Surrogate-model predictions

{"formula": "GeO2(101) (rutile type)–Cd(0001) interface", "xc": "surrogate r²SCAN+rVV10", "remark": "this method failed a lab check: a work of adhesion's change between two substrates", "work of separation [J/m2]": 0.8}